Read every value below as a machine-learned estimate of what the stated method would give, not as a calculation or measurement. Some random noise has been added.

What does estimated DFT-HSE06 give for the trapping energy (energy released when the neutral cluster binds one more neutral interstitial) of the O interstitial bound to the Bi2V cluster in α-germanium? about 1.87 eV.
We report the estimated DFT-r2SCAN bulk-to-interface transfer energy (dopant energy at the best interface site minus that in the semiconductor) for Zn occupying one Ge site placed at the HfN-on-Ge (110) interface (remark: an idealized interface) as -0.15 eV.
If estimated r²SCAN+rVV10 is used for ReO3 (110) (rhenium trioxide type) covered first with 2.5e14 atoms/cm² of Zr and then with Ir (001) (remark: this method has passed no lab check, and failed one on pairs that react), the resulting work of separation after relaxation is 2.2 J m⁻².
[estimated DFT-r2SCAN] The segregation energy (negative when the best interface site is more stable than a site inside the semiconductor) for one Pd atom in an interstitial position where Ta (bcc) meets Si (110) (remark: an idealized interface) is about -2.2 eV.
Density functional theory with estimated DFT-r2SCAN puts the interfacial work of separation (both surfaces relaxed, impurity retained by the one that binds it more strongly) for Ag (001) on TiC (001) (rock salt type) with Cr at a coverage of 0.89 ML where the two meet (remark: not checked against measurements) at 2.4 J m⁻².
